Formula & Functional & Mass density [g/cm³] \\
\hline
a-As$_{22}$Sb$_{21}$Te$_{57}$ (at.%) & an ML model of a learned potential & 5.78 \\
a-Ge$_{19}$Sb$_{21}$Se$_{17}$S$_{43}$ (at.%) & an ML model of a learned potential & 3.83 \\
amorphous Te64Sr33Y3 oxide & an ML model of a learned potential & 4.60 \\
a-Te$_{0.92}$Y$_{0.08}$O$_{1.33}$N$_{0.42}$ & an ML model of a learned potential & 4.77 \\
a-Sn$_{22}$Ge$_{10}$Sb$_{32}$Se$_{36}$ (at.%) & an ML model of a learned potential & 5.52 \\
amorphous Si58Ti42 oxynitride with 27% N & an ML model of a learned potential & 3.14 \\
a-Ge$_{33}$Se$_{67}$ (at.%) & an ML model of a learned potential & 3.93 \\
a-Si$_{0.63}$Ta$_{0.29}$Ti$_{0.08}$O$_{1.81}$N$_{0.224}$ & an ML model of a learned potential & 3.81 \\
amorphous Ge13Se87 & an ML model of a learned potential & 4.01 \\
a-Si$_{0.59}$La$_{0.27}$Y$_{0.14}$O$_{1.638}$N$_{0.105}$ & an ML model of a learned potential & 3.99 \\
a-(Al$_2$O$_3$)$_{0.29}$(SiO$_2$)$_{0.542}$(SrO)$_{0.168}$ & an ML model of a learned potential & 2.78 \\
a-Ge$_{18}$S$_{82}$ (at.%) & an ML model of a learned potential & 2.22 \\
amorphous As40La27Ta24Ti9 oxide & an ML model of a learned potential & 5.42 \\
a-Si$_5$As$_{50}$Sb$_8$Te$_5$S$_{32}$ (at.%) & an ML model of a learned potential & 3.83 \\
amorphous Si23As6Se71 & an ML model of a learned potential & 3.34 \\
amorphous Si54La25Ta21 oxide & an ML model of a learned potential & 4.48 \\
a-Si$_{0.56}$La$_{0.39}$Ti$_{0.05}$O$_{0.903}$N$_{0.602}$ & an ML model of a learned potential & 4.49 \\
amorphous As73Mg27 oxynitride with 26% N & an ML model of a learned potential & 3.87 \\
amorphous Ga27Sb18S55 & an ML model of a learned potential & 3.87 \\
amorphous Sb36Ge15Te45S4 & an ML model of a learned potential & 5.78 \\
a-As$_{39}$Te$_{37}$Se$_{24}$ (at.%) & an ML model of a learned potential & 4.95 \\
a-Si$_{0.59}$Y$_{0.23}$Ta$_{0.18}$O$_{1.364}$N$_{0.407}$ & an ML model of a learned potential & 4.28 \\
a-Ge$_{42}$Si$_{14}$Te$_8$Se$_{36}$ (at.%) & an ML model of a learned potential & 4.34 \\
amorphous Si60Mg40 oxynitride with 20% N & an ML model of a learned potential & 2.67 \\
a-(La$_2$O$_3$)$_{0.267}$(SiO$_2$)$_{0.519}$(Nb$_2$O$_5$)$_{0.215}$ & an ML model of a learned potential & 4.74 \\
amorphous Sb9Si6Te85 & an ML model of a learned potential & 5.67 \\
a-Si$_{0.82}$Al$_{0.18}$O$_{1.437}$N$_{0.315}$ & an ML model of a learned potential & 2.47 \\
amorphous Si77Y23 oxynitride with 28% N & an ML model of a learned potential & 3.21 \\
a-(SiO$_2$)$_{0.61}$(La$_2$O$_3$)$_{0.22}$(MgO)$_{0.171}$ & an ML model of a learned potential & 4.11 \\
a-Si$_{0.56}$Al$_{0.39}$Ta$_{0.05}$O$_{1.012}$N$_{0.545}$ & an ML model of a learned potential & 3.11 \\
a-(SiO$_2$)$_{0.503}$(MgO)$_{0.354}$(Y$_2$O$_3$)$_{0.143}$ & an ML model of a learned potential & 3.37 \\
a-Ge$_{0.62}$Al$_{0.23}$Y$_{0.1}$Ti$_{0.05}$O$_{1.159}$N$_{0.451}$ & an ML model of a learned potential & 3.94 \\